According to ML-r²SCAN, monoclinic BeCdTe₂O₈ (P2/c, monoclinic) has an AU of 0.82.
According to ML-r²SCAN, tetragonal Pd₄CuIn₃ (P4/mmm, tetragonal) has an AU of 7.3.
At the ML-r²SCAN level, orthorhombic CaAuIn₄ (Cmcm, orthorhombic) shows an AU of 0.56.
At the ML-r²SCAN level, YAuAl (P-62m) shows an AU of 0.98.
At the ML-r²SCAN level, monoclinic Pd₇Cu₂ (C2/m, monoclinic) shows an AU of 1.47.
At the ML-r²SCAN level, trigonal AlMgZn₂Ga₂ (P-3m1, trigonal) shows an AU of 2.22.
According to ML-r²SCAN, Sr8ZnIn2 (C2/m) has an AU of 0.78.
According to ML-r²SCAN, trigonal TiTa₃In₂C₂ (P3m1, trigonal) has an AU of 0.062.
At the ML-r2SCAN+U level, BaFeBP2O8(OH)2 (C2/c) shows an AU of 0.57.
At the ML-r²SCAN level, tetragonal Zr₆PdCu (I4/mmm, tetragonal) shows an AU of 0.62.
At the ML-r2SCAN+rVV10 level, monoclinic CaCdTe₂ (Cm, monoclinic) shows an AU of 2.77.
According to ML-r²SCAN, tetragonal Mg₂Mn₁₂Zn₃CoCu₆ (P4mm, tetragonal) has an AU of 2.21.
According to ML-r²SCAN, monoclinic Li₄Mn₃Ge₄Ir₂Pd₂ (C2/m, monoclinic) has an AU of 1.11.
According to ML-r2SCAN+rVV10, orthorhombic IrTaSe₄ (Pmma, orthorhombic) has an AU of 4.7.
According to ML-r²SCAN, tetragonal BaCoRhP₂ (I-4m2, tetragonal) has an AU of 0.50.
According to ML-r2SCAN+rVV10, PrAgTe2 (P-3m1) has an AU of 1.91.